formula; theory; remark; work of separation [J/m²]
Pt(111) coating on Li-terminated LiAlO2(101) (γ-LiAlO2 structure); ML-r²SCAN+rVV10; this method failed a lab check; 0.82